Machine-learning estimates, not calculations

ML-predicted HSE gives a Re-on-Hf substitution adjacent to an Y-on-Hf substitution in ferroelectric orthorhombic HfO2 a pairing energy (Fermi level at the host's own trapped hole's level, > 0 is attractive) of 0.17 eV.
estimated HSE predicts that O on As's site next to O on As's site in zinc-blende GaAs [F-43m] (remark: shallow levels aren't counted) has a (2+/0) charge transition level above the VBM of 0.48 eV.
ML-HSE predicts that an interstitial N atom adjacent to an interstitial Ni atom in diamond cubic Si [No. 227] has a pairing energy (EF at the VBM, > 0 is attractive) of 0.76 eV.
surrogate r²SCAN gives the Br–vacancy pair moving on the O sublattice in rocksalt MgO (q = +3) a migration barrier of 2.56 eV.
ML-estimated HSE gives Te interstitial migration in bixbyite Y2O3 (q = +2) a migration barrier of 1.53 eV.
ML-predicted HSE gives an Al-on-Ga substitution adjacent to a Mg-on-Ga substitution in InGaZnO4 [No. 10] (long-range-ordered alloy) a pairing energy (neutral pair from neutral constituents, > 0 is attractive) of 0.06 eV.
ML-HSE predicts that a Cl-on-O substitution adjacent to a Si-on-Ge substitution in quartz-type GeO2 has a pairing energy ((Cl(O)-Si(Ge))⁰ from Cl(O)⁰ + Si(Ge)⁰, > 0 is attractive) of -0.19 eV.
ML-HSE predicts that a F-on-N substitution adjacent to a B self-interstitial in hexagonal BN (remark: shallow levels aren't counted) has a (3+/1+) charge transition level above the VBM of 0.48 eV.
ML-estimated HSE predicts that a Si-on-O substitution adjacent to an interstitial Li atom in anatase TiO2 (remark: shallow levels aren't counted) has a (5+/1+) charge transition level above the VBM of 2.86 eV.
ML-predicted HSE predicts that a Na-on-Si substitution adjacent to a P-on-Si substitution in beta-Si3N4 has a pairing energy ((Na(Si)-P(Si))⁰ from Na(Si)¹⁻ + P(Si)¹⁺, > 0 is attractive) of 1.4 eV.
surrogate HSE predicts that an As-on-N substitution adjacent to an interstitial K atom in wurtzite AlN [No. 186] (remark: shallow levels aren't counted) has a (1+/1-) charge transition level above the VBM of 5.25 eV.
estimated HSE gives La on W's site next to Ti on W's site in 2H-WS2 [P63/mmc] a pairing energy ((La(W)-Ti(W))¹⁻ from La(W)⁰ + Ti(W)¹⁻, > 0 is attractive) of 0.89 eV.